Estimated by a model fitted to DFT

c-BN, defect pair of an interstitial H atom and a Sc atom occupying a B lattice site (H_i–Sc_B) by estimated HSE06 -> binding energy (positive if they attract) (Fermi level at mid-gap) 1.18 eV
monoclinic ZrO2, defect pair of an interstitial Be atom and an As atom occupying a Zr lattice site (Be_i–As_Zr) by ML-HSE06 (remark: shallow levels aren't counted) -> transition level above valence band (+1/-1) 3.97 eV
sphalerite-type CdTe, defect pair of a Nb atom occupying a Cd lattice site and a Mo atom occupying a Cd lattice site (Nb_Cd–Mo_Cd) by ML-predicted HSE06 -> binding energy (positive if they attract) (Mo_Cd(0) + Nb_Cd(+1) → Mo_Cd–Nb_Cd(+1)) 0.13 eV
cubic CaF2, defect pair of an interstitial vanadium atom and a Br atom occupying a F lattice site by surrogate HSE06 (remark: shallow levels aren't counted) -> transition level above valence band (+3/+2) 1.32 eV
zinc-blende GaSb, diffusion of interstitial B, neutral charge state by ML-predicted r2SCAN -> migration barrier 0.66 eV
beta-SiC, defect pair of a Ti atom occupying a C lattice site and a N atom occupying a C lattice site (Ti_C–N_C) by ML-estimated HSE06 -> binding energy (positive if they attract) (Fermi level at mid-gap) 0.31 eV
rutile SnO2, defect pair of an interstitial Fe atom and an Al atom occupying a Sn lattice site (Fe_i–Al_Sn) by ML-estimated HSE06 -> binding energy (positive if they attract) (Al_Sn(-1) + Fe_i(+2) → Al_Sn–Fe_i(+1)) 1.62 eV
corundum (Al2O3), defect pair of a S atom occupying an O lattice site and a Cl atom occupying an O lattice site (S_O–Cl_O) by ML-predicted HSE06 (remark: shallow levels aren't counted) -> transition level above valence band (+1/-1) 7.65 eV